{"formula": "melt-quenched amorphous Nb0.66Zr0.2Ti0.14O2.33", "xc": "ML-r2SCAN meta-GGA", "remark": "a learned potential made the glass", "static dielectric constant": 24}
{"formula": "melt-quenched amorphous hafnium silicon yttrium oxynitride (Hf0.47Si0.45Y0.08O1.55N0.273)", "xc": "ML-r2SCAN meta-GGA", "remark": "a learned potential made the glass", "static dielectric constant": 12}
{"formula": "melt-quenched amorphous B0.76Al0.12Zn0.12Ox", "xc": "ML-r2SCAN meta-GGA", "remark": "a learned potential made the glass", "static dielectric constant": 4.8}
{"formula": "melt-quenched amorphous tungsten aluminum oxynitride (W0.51Al0.49O0.799N0.977)", "xc": "ML-r2SCAN meta-GGA", "remark": "a learned potential made the glass", "static dielectric constant": 14}
{"formula": "melt-quenched amorphous In0.71Al0.19Si0.1O1.55", "xc": "ML-r2SCAN meta-GGA", "remark": "a learned potential made the glass", "static dielectric constant": 13}
{"formula": "amorphous Cu62Al25Mg13 oxide", "xc": "ML-r2SCAN meta-GGA", "remark": "a learned potential made the glass", "static dielectric constant": 11}
{"formula": "melt-quenched amorphous Ga0.31Co0.29Se0.26Ge0.14", "xc": "ML-r2SCAN meta-GGA", "remark": "a learned potential made the glass", "static dielectric constant": 17}
{"formula": "melt-quenched amorphous B0.85N0.15 (2.424 g/cc)", "xc": "ML-r2SCAN meta-GGA", "remark": "a learned potential made the glass", "static dielectric constant": 14}
{"formula": "melt-quenched amorphous Se0.46Si0.37As0.17", "xc": "ML-r2SCAN meta-GGA", "remark": "a learned potential made the glass", "static dielectric constant": 8}
{"formula": "amorphous Ge43Se34Te23", "xc": "ML-r2SCAN meta-GGA", "remark": "a learned potential made the glass", "static dielectric constant": 21}
{"formula": "amorphous Ge45As23Se32", "xc": "ML-r2SCAN meta-GGA", "remark": "a learned potential made the glass", "static dielectric constant": 20}
{"formula": "melt-quenched amorphous strontium silicon aluminum oxynitride (Sr0.48Si0.45Al0.07O0.805N0.453)", "xc": "ML-r2SCAN meta-GGA", "remark": "a learned potential made the glass", "static dielectric constant": 11}